ML-r2SCAN+rVV10 predicts that amorphous Ge37Sb12S51 (remark: a learned potential made the glass) has a Young's modulus of 29.7 GPa. ML-r2SCAN gives Zr<sub>0.79</sub>Zn<sub>0.15</sub>Ta<sub>0.06</sub> metallic glass (remark: a learned potential made the glass; the modulus is about 15% above a fully relaxed glass's) a Young's modulus of 70 GPa. ML-r2SCAN+rVV10 gives a-AlSiHfO<sub>x</sub>N<sub>y</sub> (Al:Si:Hf = 36:34:30, O:N = 38:62) (remark: a learned potential made the glass) a Young's modulus of 179 GPa. ML-r2SCAN+rVV10 gives a-Si<sub>0.65</sub>Ca<sub>0.35</sub>O<sub>1.65</sub> (remark: a learned potential made the glass) a Young's modulus of 68 GPa. ML-r2SCAN gives a-Co<sub>0.12</sub>B<sub>0.15</sub>P<sub>0.73</sub> (remark: a learned potential made the glass; the modulus is about 15% above a fully relaxed glass's) a Young's modulus of 86 GPa. ML-r2SCAN+rVV10 gives a-SiBO<sub>x</sub>N<sub>y</sub> (Si:B = 74:26, O:N = 7:93) (remark: a learned potential made the glass) a Young's modulus of 232 GPa. ML-r2SCAN+rVV10 gives a-Si<sub>0.55</sub>La<sub>0.24</sub>Y<sub>0.13</sub>K<sub>0.08</sub>O<sub>1.695</sub> (remark: a learned potential made the glass) a Young's modulus of 70 GPa. ML-r2SCAN+rVV10 predicts that a-In<sub>0.06</sub>Te<sub>0.7</sub>S<sub>0.24</sub> (remark: a learned potential made the glass) has a Young's modulus of 20.0 GPa. ML-r2SCAN+rVV10 predicts that a-Ge<sub>0.66</sub>Te<sub>0.14</sub>Se<sub>0.13</sub>S<sub>0.07</sub> (remark: a learned potential made the glass) has a Young's modulus of 46.5 GPa. ML-r2SCAN+rVV10 predicts that a-B<sub>0.82</sub>Ge<sub>0.09</sub>Si<sub>0.09</sub>O<sub>1.59</sub> (remark: a learned potential made the glass) has a Young's modulus of 30.5 GPa. ML-r2SCAN+rVV10 gives amorphous Ge61Se39 (remark: a learned potential made the glass) a Young's modulus of 43.1 GPa. ML-r2SCAN+rVV10 predicts that a-As<sub>0.42</sub>Se<sub>0.58</sub> (remark: a learned potential made the glass) has a Young's modulus of 15.0 GPa. ML-r2SCAN gives Zr<sub>0.82</sub>Al<sub>0.18</sub> metallic glass (remark: a learned potential made the glass; the modulus is about 15% above a fully relaxed glass's) a Young's modulus of 80 GPa. ML-r2SCAN+rVV10 predicts that a-Zn<sub>0.47</sub>In<sub>0.25</sub>Sn<sub>0.15</sub>Ga<sub>0.13</sub>O<sub>1.34</sub> (remark: a learned potential made the glass) has a Young's modulus of 106 GPa. ML-r2SCAN+rVV10 predicts that amorphous Al80Se20 oxynitride with 12% N (remark: a learned potential made the glass) has a Young's modulus of 142 GPa. ML-r2SCAN+rVV10 predicts that a-Sn<sub>0.12</sub>Si<sub>0.2</sub>Se<sub>0.68</sub> (remark: a learned potential made the glass) has a Young's modulus of 14.9 GPa.